ML estimates for known or invented materials (not first-principles results)

MgMn2O4 in Pmmn / ML-r2SCAN+U and HSE06 / static dielectric constant 10.8
In7FeRh9Au2 in P2_1/c / ML-r2SCAN+rVV10 / formation energy -0.37 eV per atom
La6Sn3O2 in I4/mmm / ML-r2SCAN+rVV10 / estimated band gap 0.00 eV
NiPAsO5 in Pmn2_1 / ML-r2SCAN+U+rVV10 (remark: without LO-TO splitting) / highest zone-center phonon frequency 1173 cm⁻¹
CaO(100) (Fm-3m)/Ir3Ge7(100) (Im-3m) / ML-r2SCAN+rVV10 (remark: this method failed a lab check) / work of separation 1.07 J/m²
BaCo2RuO5 in R-3m / ML-r2SCAN+U / estimated band gap 0.22 eV
Zn5Si2B2S8 in Pmma / ML-DFT (r2SCAN) / shear modulus 42.4 GPa
Ti6AlBi in Fm-3m / ML-DFT-PBEsol / estimated band gap 0.00 eV
V3Al(221) in Cmcm / ML-DFT (r2SCAN) / work function 4.55 eV
1L-GaS contacted by Ta2Se / ML-r2SCAN+rVV10 with HSE06 band edges (remark: this method failed a lab check) / electron barrier 0.37 eV
1L-Bi2Te3 contacted by Ti(0001) / ML-r2SCAN+rVV10 / unrelaxed work of separation 3.75 J/m²
1L-PtTe2 contacted by PtTe / ML-r2SCAN+rVV10 / unrelaxed work of separation 0.45 J/m²
orthorhombic perovskite-type CaZrO3(001) covered by Cu(111) / ML-r2SCAN+rVV10 with HSE06 band edges / electron barrier 1.91 eV
Y2Co2Au(100) in Cmmm / ML-DFT (r2SCAN) / adsorption energy of H2O by r2SCAN -0.89 eV
ZnHg2CdTe4 in I-42m, Hg and Zn on each other's sites, charge: 0 / ML-r2SCAN+rVV10 / energy to exchange two nearby atoms -0.01 eV
LiGaGe in F-43m, germanium interstitial / ML-hybrid DFT (HSE06) (remark: further charges may be stable) / transition level above valence band (+1/0) 0.28 eV
Fe(110) (Im-3m) contact on Ca2SnO4(010) (Pbam) / ML-r2SCAN+rVV10 with HSE06 band edges (remark: this method failed a lab check) / electron barrier 0.93 eV
Ca0.5Pb0.5TiO3/Ba0.5Sr0.5Zr0.25Hf0.75O3 on SrTiO3(001) / an ML model of a dielectric-dependent hybrid+SOC (remark: this method failed a lab check) / hole barrier from the first layer into the second 1.76 eV
La2RhAl4 in P-4m2 / ML-r2SCAN+rVV10 / plasma frequency 2.92 eV
Fe2Ni3Ir2 in C2/m / ML-DFT (r2SCAN) / plasma frequency 3.48 eV
LaAl0.25Sc0.75O3/PbSnO3 on PbTiO3(001) / an ML model of a dielectric-dependent hybrid+SOC (remark: this method failed a lab check) / electron barrier from the first layer into the second -2.65 eV
ZnIn2SnP4 in I-42m / ML-r2SCAN+rVV10 / estimated band gap 1.09 eV
BaBr2(100) (Pnma)/CoCr2O4(100) (Fd-3m) heterostructure / ML-r2SCAN+rVV10 with HSE06 band edges / valence offset (film less substrate) -0.79 eV
La8CoAl2 in C2/m, (100) surface / ML-DFT (r2SCAN) / work function 2.63 eV